Machine-learning estimates, not calculations

Q: What does ML-DFT (r2SCAN) give for Te migration by the interstitial mechanism in ZrO2 (P21/c) (monoclinic, charge +4)?
A: The migration barrier is 2.39 eV.

Task: estimate the ML-predicted DFT (r2SCAN) result for vacancy-mediated Si diffusion on the O sublattice in θ-Al2O3 (+2 charge state).
Answer: migration barrier 3.03 eV